Estimates only: a machine-learned model predicted what each named method would give, and no value below is a calculation or measurement. Some random noise has been added.

For W2C (111) covered first with N impurities at 8.8e14 cm⁻² and then with Ga (010) (remark: this method has passed no lab check, and failed one on pairs that react), the surrogate r2SCAN+rVV10 relaxed film-substrate work of separation is 2.2 J/m2.
Method: surrogate r²SCAN; property: work of separation; structure: Cr (110) deposited over H at 9.8 atoms per nm² on CaF2 (111) (remark: not checked against measurements); value: 0.4 J/m2.
The relaxed work of adhesion that surrogate r²SCAN assigns to Nb (110) on Mo2C (111) with H at a coverage of 0.62 ML where the two meet (remark: not checked against measurements) is 2.7 J/m2.
Going by surrogate r²SCAN, the relaxed work of separation (cost per unit area of detaching the film, with the impurity on the more favourable face) for Ti-ended Ti2AlN (0001) covered first with Al at a coverage of 0.92 ML and then with Mg (0001) (remark: not checked against measurements) should be 1.8 J/m2.
What does surrogate r2SCAN+rVV10 give for the relaxed adhesion energy (work per area to split the interface, minimized over which surface keeps the impurity) of Pd (111) bonded to polar orthorhombic hafnia-type HfO2 (210) with Ti at 1 monolayer coverage in between (remark: this method failed a lab check: a work of adhesion's change between two substrates)? 3.18 J/m2.
Evaluating the work of separation for an overlayer of W (110) on Hf-ended HfB2 (0001) with a sheet density of 9.4e14 O atoms per cm² at the buried interface (remark: this method has passed no lab check, and failed one on pairs that react) with surrogate r2SCAN+rVV10 gives 1.5 J/m2.
The surrogate r²SCAN data give the relaxed work of adhesion for the Cr (110)/Ta2O5 (111) interface after the addition of 2.0e14 B atoms per square centimetre (remark: not checked against measurements) as 1.39 J/m2.
Surrogate r2SCAN+rVV10 puts the interfacial work of separation (both surfaces relaxed, impurity retained by the one that binds it more strongly) for the Al (111)/B-ended TaB2 (0001) stack with an amount of Mg equivalent to 1/3 ML between the layers (remark: this method has passed no lab check, and failed one on pairs that react) at about 1.7 J/m2.
Applied to a layer of Bi (0001) on a substrate of W-ended W2B (001) with 13.8 Zr atoms per square nanometre sandwiched between them (remark: not checked against measurements), surrogate r²SCAN gives the work of separation as 2.2 J/m2.
The interfacial work of separation (both surfaces relaxed, impurity retained by the one that binds it more strongly) obtained with surrogate r²SCAN for a layer of In (101) on a substrate of Hf-ended SrHfO3 (101) with a sheet density of 3.0e14 F atoms per cm² sandwiched between them (remark: not checked against measurements) is about 0.94 J/m2.
For the AgMg (110)/ScB2 (10-11) interface with 8.4 atoms/nm² of S (remark: not checked against measurements), the relaxed adhesion energy (work per area to split the interface, minimized over which surface keeps the impurity) expected from surrogate r²SCAN is 1.03 J/m2.
The surrogate r²SCAN relaxed work of adhesion for In (101) on Hf-ended HfB2 (0001) with C impurities at 3.9e14 cm⁻² where the two meet (remark: not checked against measurements) is about 2.1 J/m2.
With exchange and correlation described by surrogate r2SCAN+rVV10, the relaxed separation energy per unit area for an overlayer of Cu (001) on baddeleyite-type ZrO2 (-111) with O at an areal density of 5.6 nm^-2 at the buried interface (remark: this method failed a lab check: a work of adhesion's change between two substrates) is 1.0 J/m2.
The relaxed adhesion energy (work per area to split the interface, minimized over which surface keeps the impurity) for baddeleyite-type ZrO2 (111) covered first with an amount of S equivalent to 3/4 ML and then with Cr (110) (remark: not checked against measurements), according to surrogate r²SCAN, is 0.0 J/m2.
